melt-quenched amorphous Ga–Sr–Ti–B (48 at.% Ga, 32 at.% Sr, 8 at.% Ti and 12 at.% B) | ML-r²SCAN (remark: a learned potential made the glass) | formation energy -0.21 eV/atom